Estimated by a model fitted to DFT

monoclinic HfO2, Ba substituting for Hf next to an extra, interstitial Co atom
functional: ML-estimated HSE06
binding energy (positive if they attract) (Ba_Hf(-2) + Co_i(0) → Ba_Hf–Co_i(-2)): 0.42 eV